Surrogate-model predictions

Q: What does ML-estimated HSE06 give for a nearest-neighbor pair of interstitial copper and tin at a zirconium site in monoclinic ZrO2?
A: The complex binding energy for total charge +1 is 0.19 eV.

Task: estimate the ML-HSE06 result for C on La's site next to interstitial La in hexagonal La2O3.
Answer: defect-pair binding energy for C_La(+2) + La_i(+3) → C_La–La_i(+5) 0.51 eV

Q: What does ML-predicted HSE06 give for interstitial Be next to interstitial N in α-GaN (remark: shallow levels aren't counted)?
A: The transition level above valence band (+3/+2) is 0.14 eV.

Task: estimate the estimated HSE06 result for Sc substituting for Si next to a Cu atom at an interstitial site in 4H-SiC (remark: shallow levels aren't counted).
Answer: CBM-referenced depth of ε(+1/0) 2.95 eV

Task: estimate the ML-estimated HSE06 result for the As_C-F_i complex in diamond.
Answer: complex binding energy with E_F at the conduction band's bottom 0.68 eV

Q: What does ML-estimated HSE06 give for the C_O-Ga_Ce pair in fluorite CeO2?
A: The binding energy (positive if they attract) (C_O(-2) + Ga_Ce(-1) → C_O–Ga_Ce(-3)) is 0.87 eV.

Q: What does estimated HSE06 give for Sr in place of one Sn atom next to Ta substituting for Sn in rutile SnO2 in P42/mnm?
A: The binding energy when E_F lies at the valence band's top is 0.09 eV.

Task: estimate the surrogate HSE06 result for the first-neighbour pair formed by the Y-on-Si substitution and substitutional C on the Si site in hafnon, HfSiO4 (remark: shallow levels aren't counted).
Answer: +2/+1 ionization level above the VBM 0.35 eV

Q: What does ML-HSE06 give for the interstitial Bi atom in charge state +1 in Si2N2O (orthorhombic)?
A: The migration barrier is 0.98 eV.

Q: What does surrogate HSE06 give for the Cl_S-F_S complex in 2H-MoS2?
A: The binding energy for all-neutral constituents is 0.49 eV.

Task: estimate the estimated r2SCAN result for the Te_F-V_F pair in the -2 charge state in YF3 in Pnma (orthorhombic).
Answer: rate-limiting migration barrier 2.53 eV

Task: estimate the ML-estimated HSE06 result for the N-on-F substitution immediately neighbouring a single F vacancy in fluorite CaF2.
Answer: binding energy associated with N_F(-2) + v_F(0) → N_F–v_F(-2) 0.22 eV

Q: What does estimated HSE06 give for a complex of substitutional B on the Si site and Ca substituting for Si at nearest-neighbour separation in α-quartz SiO2?
A: The Fermi-level-dependent binding energy at the valence band's top is 1.76 eV.

Q: What does ML-predicted HSE06 give for Ga_Ge + V_Ge complex, q = -1 in germanium?
A: The long-range migration barrier is 1.08 eV.

Task: estimate the surrogate HSE06 result for a single Ca atom replacing Ti adjacent to Se occupying one O site in tetragonal SrTiO3 (remark: shallow levels aren't counted).
Answer: transition level above valence band (+2/0) 1.03 eV

Task: estimate the ML-estimated r2SCAN result for vacancy-mediated K diffusion in Pt in Fm-3m (fcc, on Pt's site, paired with a vacancy of Pt).
Answer: migration barrier 1.85 eV